Surrogate-model predictions

Task: estimate the ML-estimated r²SCAN+rVV10 result for Fd-3m TiW(110) [bcc (110)] on P21/c Pt5Se4(001).
Answer: work of separation 3.66 J/m²

Q: What does ML-estimated r²SCAN+rVV10 give for the ScGe(001) (Cmcm)/LaAlO3(11-20) (R-3c) interface (remark: this method failed a lab check: work of separation)?
A: The work of separation is 1.65 J/m².

Q: What does ML-estimated r²SCAN+rVV10 give for the LuMg(110) (Pm-3m)/SnF3(110) (Fm-3m) interface (remark: this method failed a lab check: work of separation)?
A: The work of separation is 3.48 J/m².

Task: estimate the ML-estimated r²SCAN+rVV10 result for the HfSe3(001) (P21/m)/NaMgF3(001) (Pnma) interface.
Answer: work of separation 0.24 J/m²